YRh/O-terminated diamond(110) Schottky contact | ML-r2SCAN with HSE06 band edges (remark: this method failed a lab check) | n-type barrier height 3.85 eV
V3Rh/Ga2AsP(001) Schottky contact | ML-r2SCAN with HSE06 band edges (remark: this method failed a lab check) | n-type barrier height 1.07 eV
TiGe2/ZnO(000-1) Schottky contact | ML-r2SCAN with HSE06 band edges (remark: this method failed a lab check) | n-type barrier height 0.36 eV
ZrRu2/AlSb(001) Schottky contact | ML-r2SCAN with HSE06 band edges (remark: this method failed a lab check) | n-type barrier height 0.92 eV
HfSi2 on 6H-SiC(000-1) | ML-r2SCAN with HSE06 band edges (remark: this method failed a lab check) | n-type barrier height 1.45 eV
Rh2Ge on Si(111), with segregated Se | ML-r2SCAN with HSE06 band edges (remark: this method failed a lab check) | n-type barrier height 0.48 eV
CaSi2 on SiGe(001) | ML-r2SCAN with HSE06 band edges (remark: this method failed a lab check) | n-type barrier height 0.59 eV
PtSn/AlGaN2(000-1) Schottky contact | ML-r2SCAN with HSE06 band edges (remark: this method failed a lab check) | n-type barrier height 2.59 eV
ZrRuSi/c-BN(110) Schottky contact | ML-r2SCAN with HSE06 band edges (remark: this method failed a lab check) | n-type barrier height 3.05 eV
CoSi/GaN(0001) Schottky contact | ML-r2SCAN with HSE06 band edges (remark: this method failed a lab check) | n-type barrier height 0.77 eV
BaSi6 on β-Ga2O3(-201) | ML-r2SCAN with HSE06 band edges (remark: this method failed a lab check) | n-type barrier height -0.38 eV
ScNi5/AlGaAs2(110) Schottky contact | ML-r2SCAN with HSE06 band edges (remark: this method failed a lab check) | n-type barrier height 0.76 eV
Ag3Sb on Si(001), with segregated Be | ML-r2SCAN with HSE06 band edges (remark: this method failed a lab check) | n-type barrier height 0.60 eV
ScPd3/BeTe(001) Schottky contact | ML-r2SCAN with HSE06 band edges (remark: this method failed a lab check) | n-type barrier height 1.73 eV
Sn4As3/Ge(111) Schottky contact | ML-r2SCAN with HSE06 band edges (remark: this method failed a lab check) | n-type barrier height 0.57 eV
ScPd3 on Ge(111) | ML-r2SCAN with HSE06 band edges (remark: this method failed a lab check) | n-type barrier height 0.58 eV